Compound; Space group; Functional; Remark; Result
KNbO3/Sr0.5Pb0.5ZrO3 on Ba0.5Pb0.5ZrO3(001); -; an ML model of a dielectric-dependent hybrid+SOC; this method failed a lab check; electron barrier from the first layer into the second 2.16 eV
(100) ZnInAlTe4 surface; I-4; ML-r2SCAN+rVV10; -; ionization energy 5.51 eV
BaSc2S4; Pnma; ML-r2SCAN+rVV10; -; bulk modulus 75 GPa
BaCu4S3(010)/RuSi(100) interface; -; ML-r2SCAN+rVV10 with HSE06 band edges; -; valence offset (film less substrate) -0.30 eV